Output of a DFT surrogate

With ML-r2SCAN+U, we obtain for monoclinic YbMnF$_{7}$ in P2$_{1}$, monoclinic an estimated band gap of 1.38 eV. With ML-r2SCAN+rVV10 with HSE06 band edges, we obtain for the SiC$_{2}$N$_{4}$(111) (Pn$\bar{3}$m)/C(111) (Fd$\bar{3}$m) interface, lattice match 2 a valence offset (film less substrate) of -0.14 eV.